# Approximate values from a learned model for possibly hypothetical materials (not first-principles results)

La₃SrTe₄ [Cmmm, no. 65] | ML-r2SCAN | G: 25.8 GPa
amorphous As₆In₄Se₇₄Si₁₆ | ML-r²SCAN+rVV10 (remark: a learned potential made the glass) | Young's modulus E: 13.1 GPa
gallium monophosphide (GaP) [F4̄3m, no. 216], selenium dopant on a phosphorus site | ML-r²SCAN with HSE06 band edges (remark: further charges may be stable) | ε(+1/0) − E_v: 2.23 eV
F₂SeSr₂ [P3̄m1, no. 164] | ML-PBE0 | static dielectric constant: 8.8
BiCa₃P(110) surface [P2/m, no. 10] | ML-r2SCAN | surface energy: 0.64 J/m²
Er2Ni2Mg [Cmmm], (001) surface | ML-r2SCAN | vacuum work function: 3.21 eV
FeNi₂O₁₂P₃Sr [Imma, no. 74], interstitial strontium diffusion, ion charge: 2, path: the easiest | ML-HSE06 on a learned potential's paths | migration barrier: 0.74 eV
CsO₃Pa [Pm3̄m, no. 221] | ML-r²SCAN+U | effective mass of electrons: 12.1 mₑ
HfSiO₄/Zn₃Co interface, with 4.5 interfacial O atoms per nm² | ML-r2SCAN (remark: a learned potential made the glass; this method failed a lab check) | effective metal work function: 4.83 eV
LaScO₃/SrSnO₃ heterojunction, coherently strained to (001)-oriented LaInO₃ | an ML model of a dielectric-dependent hybrid + spin-orbit coupling (remark: this method failed a lab check) | VBO (LaScO₃ relative to SrSnO₃): 0.55 eV
Ga₂S₂Te(211) surface [I4₁md, no. 109] | ML-r²SCAN+rVV10 | surface energy: 0.68 J/m²
Si0.375Ge0.5625Sn0.0625/Sn on Ge(110) | ML-HSE06 + spin-orbit coupling (remark: this method failed a lab check) | VBO (Si₀.₃₇₅Ge₀.₅₆₂₅Sn₀.₀₆₂₅ relative to Sn): -0.36 eV
ReB2 on GaAs(110) | ML-r2SCAN | energy per unit interface area: 2.74 J/m²
Al₄Ca₃O₉ [P1̄, no. 2], temperature: 300 K | ML-r2SCAN | lattice thermal conductivity without isotope scattering: 3.8 W m-1 K-1
K₃LiMo₂O₈ [P3̄m1, no. 164] | ML-r2SCAN | hole effective mass: 6.0 mₑ
NiSi₂ (111)–MoTe₂ monolayer interface | ML-r²SCAN+rVV10 with HSE06 band edges (remark: this method failed a lab check) | Φ_Bn: 0.61 eV